Machine-learning estimates, not calculations

{"formula": "wurtzite GaN", "sg": "P63mc", "case": "C on N's site next to Zr on Ga's site", "xc": "ML-HSE06 hybrid DFT", "remark": "shallow levels aren't counted", "trap level E_t − E_v (0/+) [eV]": 0.34}
{"formula": "theta-aluminum(III) oxide", "case": "Lu–F complex (Lu(Al)–Fᵢ)", "xc": "estimated HSE06 hybrid DFT", "E_b ((Lu(Al)–Fᵢ)⁺ from Lu(Al)⁰ + Fᵢ⁺, positive means attraction) [eV]": 0.67}
{"formula": "zinc-blende AlAs", "sg": "F-43m", "case": "Ba on Al's site next to C on Al's site", "xc": "surrogate HSE06 hybrid DFT", "remark": "shallow levels aren't counted", "trap level E_t − E_v (2-/0) [eV]": 1.95}
{"formula": "monoclinic hafnium(IV) oxide", "sg": "P2₁/c", "case": "C–H complex (C(Hf)–Hᵢ)", "xc": "estimated HSE06 hybrid DFT", "E_b (neutral defects, positive means attraction) [eV]": 2.84}
{"formula": "3C-carborundum", "sg": "F-43m", "case": "migration of the Bi(C)–V(C) pair, 2+ charge state", "xc": "estimated r2SCAN meta-GGA", "migration barrier [eV]": 6.32}
{"formula": "cubic diamond (carbon)", "case": "Mg–F complex (Mg(C)–Fᵢ)", "xc": "ML-HSE06 hybrid DFT", "E_b ((Mg(C)–Fᵢ)³⁻ from Mg(C)²⁻ + Fᵢ⁻, positive means attraction) [eV]": -1.09}
{"formula": "monoclinic zirconium(IV) oxide", "case": "Cd–N complex (Cd(Zr)–N(O))", "xc": "surrogate HSE06 hybrid DFT", "remark": "shallow levels aren't counted", "trap level E_t − E_v (2+/3+) [eV]": 1.28}
{"formula": "bixbyite diindium trioxide", "sg": "Ia-3", "case": "migration of the C(O)–V(O) pair, 2+ charge state", "xc": "ML-r2SCAN meta-GGA", "migration barrier [eV]": 1.8}
{"formula": "zinc-blende gallium monoarsenide", "case": "Lu–Ga complex (Lu(Ga)–Gaᵢ)", "xc": "ML-estimated HSE06 hybrid DFT", "E_b ((Lu(Ga)–Gaᵢ)³⁺ from Lu(Ga)⁰ + Gaᵢ³⁺, positive means attraction) [eV]": 0.39}
{"formula": "beta-gallium sesquioxide", "case": "Ag–Ni complex (Ag(Ga)–Ni(Ga))", "xc": "estimated HSE06 hybrid DFT", "E_b ((Ag(Ga)–Ni(Ga))⁺ from Ag(Ga)⁰ + Ni(Ga)⁺, positive means attraction) [eV]": 0.56}
{"formula": "ordered Hf₀.₅Zr₀.₅O₂", "sg": "Pc", "case": "Al–Be complex (Al(Zr)–Be(Zr)), chemically ordered alloy", "xc": "ML-estimated HSE06 hybrid DFT", "E_b ((Al(Zr)–Be(Zr))³⁻ from Al(Zr)⁻ + Be(Zr)²⁻, positive means attraction) [eV]": 0.09}
{"formula": "magnesium monoxide", "sg": "Fm-3m", "case": "Cr–Fe complex (Crᵢ–Feᵢ)", "xc": "estimated HSE06 hybrid DFT", "E_b (Fermi energy at the conduction band edge, positive means attraction) [eV]": 0.68}